Estimates, from a fitted model

Columns: ML-estimated Debye θ [K]; ML-estimated thermal conductivity [W/(cm K)]
K5CuSb2 [I4/mcm] is 180 0.0100
HgAs1.239Te0.531 is 150 0.0072
EuHoO3 is 390 0.0406
Tb0.2Rh0.8SeO4F is 320 0.0236
BaCo4Ge2Rh10 is 310 0.136
BaYBSe4 is 210 0.0106
Ba0.8Sr0.2SbAu is 200 0.0142
ErSiSn is 280 0.225